amorphous Ti2In2O7 on Ge was studied in ML-r2SCAN with hybrid band edges (remark: a learned potential made the glass; this method failed a lab check), where its conduction-edge offset (barrier for electrons) equals 0.97 eV. Within ML-r2SCAN, crystalline Lu3Ni on an a-ZrO2 substrate (remark: a learned potential made the glass) is found to have an unrelaxed work of adhesion of 4.97 J m⁻². Within ML-r2SCAN, the (102) Ti4CuNi2Te9 surface (space group I-42m) is found to have a vacuum work function of 4.85 eV. Fluorine on the selenium site in Zr3Sn2Se8 (space group C2/m) (optimal growth conditions for forming the defect) was studied in ML-r2SCAN+rVV10 with HSE06 band edges (remark: further charges may be stable), where its formation energy (E_F = E_g/2) equals 0.45 eV. Within ML-r2SCAN, Hf24.7Si8.7O66.7 glass (remark: a learned potential made the glass) is found to have a zero-frequency dielectric constant of 13.8. Si20La7.4Zr4.2B3.5O64.9 glass was studied in ML-r2SCAN (remark: a learned potential made the glass), where its zero-frequency dielectric constant equals 9.2. Within ML-r2SCAN, Hg2SeS4 (space group C2) is found to have an E_form of -0.07 eV/atom. Within ML-DD-RSH-CAM, fluorine on the sulfur site in Ag3US4 (space group P2/c) (remark: further charges may be stable) is found to have an ε(0/1+) − E_v of 0.74 eV. Within ML-r2SCAN+U, the (010) CaMn4CuSi3S6O7 surface (space group Cm) (from the bulk band edges) is found to have an ionization energy of 5.58 eV. amorphous SiO2/HfO2 with an oxide layer of Th, at 10.9×10¹⁴ cations/cm² was studied in ML-r2SCAN (remark: a learned potential made the glass; this method failed a lab check; the HfO2 is largely crystalline), where its ΔV_T equals -0.413 V. Within ML-r2SCAN+rVV10 with HSE06 band edges, GaF3(0001) on WS2(0001) is found to have a valence-band offset (GaF3 minus WS2) of -6.63 eV. LaScIn6 (space group P4/mmm) was studied in ML-r2SCAN, where its plasma frequency equals 5.47 eV.